Neural-network predictions for known or invented materials (not first-principles results):

cubic MgO2 (magnesium dioxide) (Pa-3, No. 205), point defect Cl_O / ML-HSE06 (remark: further charges may be stable) / transition level above valence band (0/-1): 3.28 eV
tetragonal AgCuCdSiTe4 (I-4, No. 82), point defect Ga_Cd / ML-r²SCAN+rVV10 with HSE06 band edges (remark: further charges may be stable) / transition level above valence band (0/-1): 1.06 eV
monoclinic In2MoO4(TeO3)2 (P2_1/c, No. 14), point defect Au_In / ML-DD-RSH-CAM (remark: further charges may be stable) / transition level above valence band (0/-1): 2.58 eV
trigonal LaCdAsSe (P3m1, No. 156), point defect Li_Cd / ML-r²SCAN with HSE06 band edges (remark: further charges may be stable) / transition level above valence band (0/-1): 0.03 eV
ZnBe2Se3 (Cc), Li on Zn's site / ML-r²SCAN with HSE06 band edges (remark: further charges may be stable) / transition level above valence band (0/-1): 0.21 eV
hexagonal CdTe (cadmium(II) telluride) (P6_422, No. 181), point defect Te_Cd / ML-DD-RSH-CAM (remark: further charges may be stable) / transition level above valence band (0/-1): 1.00 eV
monoclinic Ge2SiS4 (P2_1/c, No. 14), point defect N_S / ML-r²SCAN+rVV10 with HSE06 band edges (remark: further charges may be stable) / transition level above valence band (0/-1): 0.82 eV
trigonal BiB2Se4F (P3_2, No. 145), point defect Se_F / ML-HSE06 (remark: further charges may be stable) / transition level above valence band (0/-1): 0.88 eV
orthorhombic Nb2PS10 (P2_12_12, No. 18), point defect N_S / ML-r²SCAN+rVV10 with HSE06 band edges (remark: further charges may be stable) / transition level above valence band (0/-1): 0.94 eV
tetragonal AgMg2AlSe4 (I-42m, No. 121), point defect C_Se / ML-DD-RSH-CAM (remark: further charges may be stable) / transition level above valence band (0/-1): 1.67 eV
MgAl2Se2S2 (R-3m), N on S's site / ML-r²SCAN+rVV10 with HSE06 band edges (remark: further charges may be stable) / transition level above valence band (0/-1): 0.81 eV
tetragonal AgHg2AlSe4 (I-42m, No. 121), point defect Li_Hg / ML-HSE06 (remark: further charges may be stable) / transition level above valence band (0/-1): 0.04 eV